ML estimates for real and hypothetical materials (not simulated directly):

| formula | symmetry | case | method | remark | result |
|---|---|---|---|---|---|
| a-Ge40As13Se47 (at.%) | - | - | ML-r²SCAN with HSE06's shift | a learned potential made the glass; this method failed a lab check | predicted Tauc band gap 1.0 eV |
| SrI2 | P-3m1 | - | ML-r²SCAN+rVV10 | without LO-TO splitting | highest optical phonon frequency at Γ 143 cm⁻¹ |
| CuMg2GaS4 | I-42m | Mg_{Ga} center | ML-r²SCAN with HSE06 band edges | further charges may be stable | acceptor level (0/−) above Ev 0.7 eV |
| PaLaAl2 | Fm-3m | - | ML-r²SCAN+rVV10 | - | formation enthalpy -0.3 eV/atom |
| NiAl(110)/MgTiO3(10−14) | - | - | ML-r²SCAN+rVV10 with HSE06 band edges | - | Ec − EF at the interface 1.0 eV |
| AlCrGe2S6 | C2/m | - | ML-r²SCAN+rVV10 | without LO-TO splitting | highest optical phonon frequency at Γ 421 cm⁻¹ |
| body-centered cubic Mo | - | Ge at infinite dilution | ML-DFT (r2SCAN) | - | solution energy E_sol (elemental solute reference) 0.0 eV |
| LuF3 | P-3c1 | (11-22) surface, from the bulk band edges | ML-hybrid DFT (HSE06) | - | valence band maximum below the vacuum level 10.6 eV |
| ScAl2BO6 | Pnma | - | ML-r²SCANh | without LO-TO splitting | highest optical phonon frequency at Γ 1080 cm⁻¹ |
| AuGaSiAs2S | C2221 | - | ML-r²SCANh | - | predicted energy band gap 1.2 eV |
| ScHf3N4 | P4/nmm | (001) surface | ML-DFT (r2SCAN) | - | WF 1.8 eV |
| Hf3Sn2S8 | Pbam | Zn_{i} center | an ML model of the study of a defect (r²SCAN+rVV10, against HSE06's band edges) | further charges may be stable | E_form (mid-gap Fermi level, growth conditions favoring the defect) 0.5 eV |
| Zn2AsI | I-42d | - | ML-DFT (r2SCAN) | - | isotropic average of the lattice thermal conductivity tensor at room temperature without isotopic disorder (phonon Boltzmann equation, r2SCAN meta-GGA) 1.0 W/m·K |
| β-LuGaO3/β-Al0.75Ga1.25O3 on β-Al1.25Ga0.75O3(001) | - | - | an ML model of a dielectric-dependent hybrid+SOC | this method failed a lab check | electron barrier from β-LuGaO3 into β-Al0.75Ga1.25O3 -0.2 eV |
| Fe5V3S13 | P1 | - | ML-r²SCAN+rVV10 | - | shear modulus 26 GPa |
| BiTeS | C2/m | - | ML-r²SCAN+rVV10 | - | ωp 0.8 eV |